Surrogate-model predictions

ML-estimated r²SCAN+rVV10 run on cubic NaCl(100)/sodalite-type Ca4Al6O13(100) finished: work of separation = 0.62 J/m²
ML-estimated r²SCAN+rVV10 run on B27-TiB(001)/rock-salt HoS(100) finished: work of separation = 2.09 J/m²
ML-estimated r²SCAN+rVV10 run on monoclinic Lu2WO6(100)/HfO2(011) (Pbca) finished: work of separation = 2.11 J/m²
ML-estimated r²SCAN+rVV10 run on R-3m Y2C(10-14) on Cmcm YSi(001) finished: work of separation = 1.49 J/m²
ML-estimated r²SCAN+rVV10 run on P63mc MoN(10-10) on P63/mmc MnBi(10-10) finished: work of separation = 1.69 J/m²
ML-estimated r²SCAN+rVV10 run on pyrite-type PdAs2(100)/tetragonal Ta2B(001) finished: work of separation = 3.79 J/m²
ML-estimated r²SCAN+rVV10 run on monoclinic Ir4Si5(001)/bcc Li(100) finished: work of separation = 2.39 J/m²
ML-estimated r²SCAN+rVV10 run on L12 CuAu3(110)/cubic BaO(100) (remark: this method failed a lab check: work of separation) finished: work of separation = 1.27 J/m²